Surrogate-model predictions

* FeCo (110) with a cubic La (111) overlayer: ML-predicted r2SCAN+rVV10 work of separation 3.36 J/m²
* Ca2Pt3O8 (0001) with a PdTe2 (0001) overlayer: ML-predicted r2SCAN+rVV10 (remark: this method failed a lab check: work of separation) work of separation 0.48 J/m²
* Cmcm SrSn(111) on I4/mmm WSi2(110): ML-predicted r2SCAN+rVV10 work of separation 1.81 J/m²
* Cu3Au (100) with a TiN (100) overlayer: ML-predicted r2SCAN+rVV10 work of separation 1.93 J/m²
* Al (001) in contact with S-terminated 211 MAX-structured Ti2SC (0001): ML-predicted r2SCAN+rVV10 (remark: this method has passed no lab check, and failed one on pairs that react) work of separation 1.72 J/m²
* BeSe (100) with a Co2Si (100) overlayer: ML-predicted r2SCAN+rVV10 (remark: this method failed a lab check: work of separation) work of separation 2.24 J/m²
* Bi4Se3 (0001) with a hexagonal C (0001) overlayer: ML-predicted r2SCAN+rVV10 work of separation 0.32 J/m²
* NaScO2 (10-11) with a ScSb (100) overlayer: ML-predicted r2SCAN+rVV10 (remark: this method failed a lab check: work of separation) work of separation 0.84 J/m²
* Fm-3m Pd(111) on Pnma Co2Si(100): ML-predicted r2SCAN+rVV10 work of separation 4.2 J/m²
* Pm-3m YPd3(110) on P6222 NbSi2(10-10): ML-predicted r2SCAN+rVV10 work of separation 3.77 J/m²
* Al(111) on NbB(010) (CrB structure): ML-predicted r2SCAN+rVV10 (remark: this method has passed no lab check, and failed one on pairs that react) work of separation 3.55 J/m²
* Rb2S (111) with a Nb2O5 (100) overlayer: ML-predicted r2SCAN+rVV10 work of separation 0.37 J/m²
* Cu (111) with a CoSi2 (110) overlayer: ML-predicted r2SCAN+rVV10 work of separation 3.3 J/m²
* CsCl (110) with a CaTi2O4 (001) overlayer: ML-predicted r2SCAN+rVV10 (remark: this method failed a lab check: work of separation) work of separation 0.57 J/m²
* Ag (110) with a TaC (100) overlayer: ML-predicted r2SCAN+rVV10 work of separation 1.62 J/m²
* BaZnO2 (01-12) with a monoclinic Ga2O3 (100) overlayer: ML-predicted r2SCAN+rVV10 work of separation 1.41 J/m²
* FeCo (110) with a PtGe (001) overlayer: ML-predicted r2SCAN+rVV10 work of separation 2.88 J/m²
* CsBr (110) with a TiO (20-1) overlayer: ML-predicted r2SCAN+rVV10 (remark: this method failed a lab check: work of separation) work of separation 0.71 J/m²
* Pd3S (001) with a Cu (110) overlayer: ML-predicted r2SCAN+rVV10 work of separation 2.94 J/m²
* ScAl3 (110) with a Fe3Al (110) overlayer: ML-predicted r2SCAN+rVV10 work of separation 3.36 J/m²
* Mo5Si3 (110) with a NdTe (100) overlayer: ML-predicted r2SCAN+rVV10 work of separation 1.93 J/m²
* Pb(001) on Ti-ended Ti3AlC2(0001) (312 MAX structure): ML-predicted r2SCAN+rVV10 (remark: this method has passed no lab check, and failed one on pairs that react) work of separation 2.47 J/m²
* ThRh3 (100) with a Cr2AlC (10-10) overlayer: ML-predicted r2SCAN+rVV10 work of separation 3.21 J/m²
* NaF (100) with a CuS2 (100) overlayer: ML-predicted r2SCAN+rVV10 (remark: this method failed a lab check: work of separation) work of separation 0.25 J/m²